Machine-learning estimates, not calculations

hexagonal La2O3 in P-3m1, oxygen-site carbon complexed with fluorine at an interstitial site; ML-hybrid DFT (HSE06); binding energy (positive if they attract) (C_O(-2) + F_i(-1) → C_O–F_i(-3)) -0.03 eV
monoclinic HfO2 in P21/c, hafnium-site boron complexed with hafnium-site lanthanum; ML-predicted hybrid DFT (HSE06); binding energy (positive if they attract) (B_Hf(+1) + La_Hf(0) → B_Hf–La_Hf(+1)) 1.91 eV
alpha-Al2O3 in R-3c, Sn on Al's site next to Ta on Al's site; ML-hybrid DFT (HSE06) (remark: shallow levels aren't counted); transition level above valence band (+2/+1) 4.41 eV
zincblende ZnS in F-43m, migration of the platinum interstitial, 1+ charge state; ML-hybrid DFT (HSE06); migration barrier 0.46 eV
4H-SiC in P63mc, carbon-site platinum complexed with a silicon monovacancy; estimated hybrid DFT (HSE06) (remark: shallow levels aren't counted); transition level below conduction band (0/-1) 1.12 eV
monoclinic ZrO2 in P21/c, zirconium-site strontium complexed with sodium at an interstitial site; ML-estimated hybrid DFT (HSE06) (remark: shallow levels aren't counted); transition level below conduction band (+1/-1) 4.05 eV
ordered Hf0.5Zr0.5O2 in Pc, oxygen-site carbon complexed with zirconium-site zinc, ordered arrangement of the alloy atoms; ML-estimated hybrid DFT (HSE06) (remark: shallow levels aren't counted); transition level above valence band (0/-4) 3.7 eV
β-Ga2O3 in C2/m, Mo on Ga's site next to S on O's site; ML-hybrid DFT (HSE06) (remark: shallow levels aren't counted); transition level above valence band (+6/+5) 0.48 eV